# Neural-network predictions for materials that may not exist (not simulated directly)

According to ML-r2SCAN, CrV₅W₂ [I4/mmm] has a Drude plasma energy ħΩ_p of 6.03 eV.
At the ML-HSE06 level, Al₃Bi₅Br₁₂ [R3̄c] shows an estimated band gap of 2.25 eV.
At the ML-HSE06 level, AlAuTe₂ [Pna2₁] shows a ΔEf of -0.39 eV per atom.
At the ML-r2SCAN level, In₂Ni₉Sc [R3̄m] shows a Drude plasma energy ħΩ_p of 3.33 eV.
According to ML-r2SCAN, amorphous Zr73In8Se19 (remark: a learned potential made the glass) has a low-frequency dielectric constant of 18.4.
According to ML-HSE06, a Zn_Ag center in kesterite Ag₂SnTe₄Zn (remark: further charges may be stable) has a (+/0) level relative to the valence band maximum of 0.89 eV.
According to ML-r²SCAN+rVV10 with HSE06 band edges, Cr(110) deposited on matlockite-type LaOCl(001) has an electron Schottky barrier of 1.39 eV.
At the ML-r2SCAN level, a (011) slab of AuO₃Y [P2₁/m] (from the bulk band edges) shows an IP of 6.24 eV.
At the ML-r²SCAN with hybrid band edges level, the InP/a-Ge₀.₇Ta₀.₃O₂.₁₅ interface (remark: a learned potential made the glass; this method failed a lab check) shows a conduction-band offset ΔEc (Ge₀.₇Ta₀.₃O₂.₁₅ relative to InP) of 1.96 eV.
At the ML-r2SCAN level, AlB₂Ba₄N₆Rb [P4/n] shows a bulk modulus of 59 GPa.
According to ML-r²SCAN with hybrid band edges, the SiGe/a-Hf₀.₉Al₀.₁O₁.₉₅ interface (remark: a learned potential made the glass; this method failed a lab check) has a conduction-band offset ΔEc (Hf₀.₉Al₀.₁O₁.₉₅ relative to SiGe) of 2.08 eV.
According to ML-r²SCAN with hybrid band edges, the 1L MoSe₂/a-AlDyO₃ interface (remark: a learned potential made the glass; this method failed a lab check; 4f levels left out) has a conduction-band offset ΔEc (AlDyO₃ relative to MoSe₂) of 2.63 eV.